Surrogate-model predictions

We ran ML-predicted r²SCAN+rVV10 on P63/mmc Ta4AlC3(0001) on Pnma PdSi(111) and found that its work of separation (WoS) is 4.3 J m⁻².
We ran ML-predicted r²SCAN+rVV10 on Li2S(110) [Fm-3m]/SrAu2O4(110) [I4_1/a] and found that its work of separation (WoS) is 1.57 J m⁻².